Surrogate-model predictions

## rhombohedral LaAlO3 [R-3c], Lu substituting for La paired with the C_O substitutional defect at nearest-neighbour distance
ML-HSE06 results
remark: shallow levels aren't counted
(+6/+4) level measured from the valence band maximum: 1.84 eV

## BN [F-43m], Cl_N–V_N complex in the +1 charge state, zinc-blende
ML-estimated r2SCAN results
migration barrier: 7.54 eV

## diamond cubic Si [Fd-3m], Ga on Si's site next to Se on Si's site
ML-estimated HSE06 results
remark: shallow levels aren't counted
transition level above valence band (+1/0): 0.97 eV

## rutile TiO2, nearest-neighbour configuration of Hf at a site normally held by Ti and Lu substituting for Ti
surrogate HSE06 results
fixed-charge binding energy for Hf_Ti(0) + Lu_Ti(+1) → Hf_Ti–Lu_Ti(+1): 0.02 eV

## baddeleyite-type HfO2, P_Hf substitutional defect and the Be interstitial on neighbouring sites
ML-HSE06 results
complex binding energy for total charge +3: 0.63 eV

## β-Ga2O3, one Sn atom in place of a host Ga atom adjacent to one Ga atom in an interstitial position
estimated HSE06 results
remark: shallow levels aren't counted
location of ε(+2/0) above the valence band edge: 4.18 eV

## 2H-AlN, Nb_Al substitutional defect as a nearest neighbour of C occupying one N site
surrogate HSE06 results
neutral-state association energy: 3.34 eV

## wurtzite GaN, La_Ga-N_i pair
ML-HSE06 results
charge-conserving binding energy for La_Ga(0) + N_i(+1) → La_Ga–N_i(+1): -0.01 eV

## C [Fd-3m], complex of a Li interstitial and a Mn interstitial
surrogate HSE06 results
neutral-state association energy: 3.21 eV

## ZnTe [F-43m], antimony migration by the interstitial mechanism, zinc-blende, charge +1
ML-predicted HSE06 results
migration barrier: 0.72 eV

## TiC, Au_Ti + V_Ti complex, rock-salt
estimated r2SCAN results
hopping barrier for long-range diffusion: 5.24 eV

## zircon, ZrSiO4, antimony substituting for zirconium beside a carbon atom occupying a zirconium site
estimated HSE06 results
binding energy in the neutral charge state: 0.68 eV

## zinc-blende InP [F-43m], gallium in place of one indium atom next to a V_P vacancy
surrogate HSE06 results
complex binding energy for total charge +3: 0.13 eV

## θ-Al2O3, Ni on Al's site next to a vacancy of O
estimated HSE06 results
remark: shallow levels aren't counted
transition level for 0/-1 relative to the VBM: 3.85 eV

## beta-SiC, interstitial Mn atom and B substituting for C on neighbouring sites
ML-HSE06 results
neutral-state association energy: 2.31 eV

## bixbyite In2O3, nearest-neighbour configuration of the K-on-In substitution and one Y atom in place of a host In atom
surrogate HSE06 results
remark: shallow levels aren't counted
CBM-referenced depth of ε(0/-1): 1.59 eV

## Sc2O3 [Ia-3], Fe atom at an interstitial site in charge state +2, bixbyite
ML-predicted r2SCAN results
migration enthalpy: 1.39 eV

## cubic ZnS, Lu on Zn's site next to interstitial Fe
estimated HSE06 results
remark: shallow levels aren't counted
transition level above valence band (+1/0): 3.08 eV

## monoclinic ZrO2 [P21/c], one Lu atom in place of a host Zr atom as a nearest neighbour of the O vacancy
ML-estimated HSE06 results
remark: shallow levels aren't counted
(-1/-2) level measured from the valence band maximum: 5.21 eV

## crystalline InGaZnO4, with Ga and Zn ordered in rows, Ta_In-V_In complex
ML-HSE06 results
binding energy for all-neutral constituents: 5.25 eV

## α-Ge, complex of boron in place of one germanium atom and a bromine atom occupying a germanium site
surrogate HSE06 results
binding energy for B_Ge(-1) + Br_Ge(+1) → B_Ge–Br_Ge(0): 0.39 eV

## bixbyite Y2O3, 1NN complex of a vacancy left by a missing O atom with Nb on the Y sublattice
ML-estimated HSE06 results
binding energy for Nb_Y(0) + v_O(-1) → Nb_Y–v_O(-1): 0.69 eV

## rock-salt MgO, La on Mg's site next to Y on Mg's site
surrogate HSE06 results
remark: shallow levels aren't counted
thermodynamic +2/+1 level above the valence band: 5.86 eV

## GaSb, substitutional Zr on the Ga sublattice diffusing with a Ga vacancy [-2], zinc-blende
ML-HSE06 results
migration barrier: 1.99 eV

## fcc Ir, interstitial B atoms
estimated r2SCAN results
migration energy: 1.68 eV

## garnet Y3Al5O12, interstitial Ni in charge state +1
surrogate r2SCAN results
migration barrier: 0.5 eV

## rutile SnO2, Mo on the Sn sublattice immediately neighbouring substitutional As on the O site
ML-predicted HSE06 results
association energy for As_O(-1) + Mo_Sn(+1) → As_O–Mo_Sn(0): 1.17 eV

## HfZrO4 [Pc], B_Hf-O_i complex, an ordered alloy
estimated HSE06 results
remark: shallow levels aren't counted
thermodynamic charge transition level (0/-1) from the valence band: 1.54 eV

## cuprite (Cu2O), complex of the C_i defect and La on the Cu sublattice at nearest-neighbour separation
ML-estimated HSE06 results
pair binding energy (La_Cu(+1) + C_i(-1) → La_Cu–C_i(0)): 2.37 eV

## AlAs, O on interstitial sites in charge state -2, zinc-blende
ML-r2SCAN results
hopping barrier for long-range diffusion: 2.04 eV

## wurtzite BeO, Ti at a site normally held by Be next to one Mo atom in place of a host Be atom
surrogate HSE06 results
binding energy of the neutral pair: 1.19 eV

## zincite (ZnO), nearest-neighbour configuration of the Sn_Zn substitutional defect and S on the O sublattice
ML-estimated HSE06 results
binding energy of the 0 complex: -0.01 eV